# Output of a DFT surrogate for materials that may not exist (not simulated directly)

ML-r2SCAN+SOC predicts that Cs2TaO3F [I4mm] has a spin splitting of the valence band of 0.05 meV.
ML-r2SCAN+SOC predicts that Li9Nb2VO12 [C2] has a spin splitting of the valence band of 0.15 meV.